Machine-learning estimates, not calculations

crystal & method & remark & work of separation [J/m²] \\
\hline
Pd(001) on Sr-terminated SrVO$_3$(001) & estimated r2SCAN+rVV10 & this method has passed no lab check, and failed one on pairs that react & 1.46 \\